Surrogate-model predictions

ML-predicted r²SCAN+rVV10 gives Re(0001) on GaPO4(01−12) (berlinite structure) (remark: this method failed a lab check: a work of adhesion's change between two substrates) a work of separation of 1.54 J/m². ML-predicted r²SCAN+rVV10 predicts that fluorite-type SrF₂(110) covered by Sr(111) (remark: this method failed a lab check: a work of adhesion's change between two substrates) has a work of separation of 0.52 J/m². ML-predicted r²SCAN+rVV10 predicts that I4/mmm TaNi2(001) on P63/mmc NiSb(10-11) has a work of separation of 3.51 J/m². ML-predicted r²SCAN+rVV10 predicts that orthorhombic Sb₂Se₃(100) grown on orthorhombic LaInO₃(100) has a work of separation of 0.62 J/m². ML-predicted r²SCAN+rVV10 predicts that cubic VIr₃(111) grown on hexagonal Dy(0001) has a work of separation of 4.24 J/m². ML-predicted r²SCAN+rVV10 gives R-3 MgPdF6(01-12) on I4/mmm Ba2PbO4(110) a work of separation of 1 J/m². ML-predicted r²SCAN+rVV10 predicts that GeO₂(101) (rutile type) covered by RuAl(110) (remark: this method failed a lab check: a work of adhesion's change between two substrates) has a work of separation of 2.85 J/m². ML-predicted r²SCAN+rVV10 gives hexagonal PdTe(10-11) grown on hexagonal TiB₂(10-11) a work of separation of 2.14 J/m². ML-predicted r²SCAN+rVV10 predicts that fluorite-type NiSi₂(110) covered by Al₃Sc(111) (remark: this method has passed no lab check, and failed one on pairs that react) has a work of separation of 2.38 J/m². ML-predicted r²SCAN+rVV10 predicts that I4/mmm BaO2(001) on Pm-3m KMgF3(100) has a work of separation of 1.14 J/m². ML-predicted r²SCAN+rVV10 gives orthorhombic Zr₂Se(100) grown on cubic Fe₄N(100) a work of separation of 3.19 J/m². ML-predicted r²SCAN+rVV10 predicts that tetragonal Hf₃Ge₂(110) grown on cubic Ni(110) has a work of separation of 4.56 J/m². ML-predicted r²SCAN+rVV10 gives ilmenite-type ZnTiO₃(10−14) covered by Cu(111) (remark: this method failed a lab check: a work of adhesion's change between two substrates) a work of separation of 1.06 J/m². ML-predicted r²SCAN+rVV10 predicts that trigonal Ti₆O(0001) grown on rhombohedral Ga₂O₃(0001) (remark: this method failed a lab check: work of separation) has a work of separation of 3.06 J/m². ML-predicted r²SCAN+rVV10 predicts that orthorhombic Pb₃O₄(110) grown on rhombohedral KHoS₂(0001) has a work of separation of 0.47 J/m². ML-predicted r²SCAN+rVV10 predicts that orthorhombic MgGeN₂(010) grown on hexagonal K₃As(0001) has a work of separation of 0.59 J/m².